# Surrogate-model predictions (not first-principles results)

When monolayer phosphorene on CuZn(110) is calculated with ML-r2SCAN+rVV10, the unrelaxed work of separation W_sep is 1.0 J/m^2.

We ran ML-r2SCAN+rVV10 on monolayer PbI2 on Nb(110) and found that its unrelaxed work of separation W_sep is 2.3 J/m^2.

We ran ML-r2SCAN+rVV10 on monolayer arsenene on Bi(0001) and found that its unrelaxed work of separation W_sep is 0.3 J/m^2.

When monolayer MoSi2N4 on IrO2(110) is calculated with ML-r2SCAN+rVV10, the unrelaxed work of separation W_sep is 0.5 J/m^2.

We ran ML-r2SCAN+rVV10 on the Td-MoTe2/ZrS2 monolayer junction and found that its unrelaxed work of separation W_sep is 0.3 J/m^2.

When the Zn(0001)/ZrS3 monolayer junction is calculated with ML-r2SCAN+rVV10, the unrelaxed work of separation W_sep is 0.4 J/m^2.

When the Ta2Se/Bi2Te3 monolayer junction is calculated with ML-r2SCAN+rVV10, the unrelaxed work of separation W_sep is 0.3 J/m^2.

We ran ML-r2SCAN+rVV10 on the Zn(0001)/antimonene monolayer junction and found that its unrelaxed work of separation W_sep is 0.5 J/m^2.